Surrogate-model predictions

Within ML-predicted r²SCAN+rVV10, Fm-3m LiBr(110)/C2/m Lu2Si2O7(110) is found to have a work of separation of 0.6 J/m².

C2/m CuAl(001) on I4/mcm RbN3(101) was studied in ML-predicted r²SCAN+rVV10 (remark: this method failed a lab check: work of separation), where its work of separation equals 0.7 J/m².